Estimated by a model fitted to DFT

Bi₂TeO₆(110) covered by Cu₃Sn(021); ML-r2SCAN+rVV10 (remark: this method failed a lab check: work of separation); work of separation (WoS) 1.49 J m-2
Be(0001) on top of TiO₂(001) (anatase type); ML-r2SCAN+rVV10 (remark: this method failed a lab check: a work of adhesion's change between two substrates); interfacial cleavage energy 1.31 J m-2
CsCuO(010) covered by Ni(100); ML-r2SCAN+rVV10 (remark: this method failed a lab check: work of separation); work of separation (WoS) 0.58 J m-2
LiPd(0001) covered by Zr(101̄0); ML-r2SCAN+rVV10; work of separation (WoS) 3.92 J m-2
C2/m TaTe2(20-1) on P21/m V2O5(001); ML-r2SCAN+rVV10 (remark: this method failed a lab check: work of separation); work of separation (WoS) 0.37 J m-2
ZrSi₂(001) covered by Tl(101̄0); ML-r2SCAN+rVV10; work of separation (WoS) 1.17 J m-2
NbAs(103) covered by TiRe(110); ML-r2SCAN+rVV10; work of separation (WoS) 3.96 J m-2
Pm-3m ScRh3(111) on Fd-3m ScNi2(111); ML-r2SCAN+rVV10; work of separation (WoS) 4.27 J m-2
Na₃As(101̄0) covered by Au(100); ML-r2SCAN+rVV10 (remark: this method failed a lab check: work of separation); work of separation (WoS) 1.19 J m-2
Cmcm TiSi2(010) on P213 RhSi(100); ML-r2SCAN+rVV10; work of separation (WoS) 3.06 J m-2
P-6m2 WC(10-10) on P63/mmc Sr(10-10); ML-r2SCAN+rVV10; work of separation (WoS) 2.68 J m-2
Rb₂TeCl₆(110) covered by Mo₃Si(110); ML-r2SCAN+rVV10 (remark: this method failed a lab check: work of separation); work of separation (WoS) 2.35 J m-2
Fdd2 Sr3P4(110) on Pm-3m BaSnO3(100); ML-r2SCAN+rVV10; work of separation (WoS) 1.71 J m-2
LuNbO₄(010) covered by Nb₃B₄(001); ML-r2SCAN+rVV10 (remark: this method failed a lab check: work of separation); work of separation (WoS) 1.79 J m-2
P4mm PbTiO3(210) on Fm-3m LiBr(100); ML-r2SCAN+rVV10; work of separation (WoS) 0.92 J m-2
Fm-3m YSe(100) on Pm-3m RuAl(110); ML-r2SCAN+rVV10; work of separation (WoS) 2.23 J m-2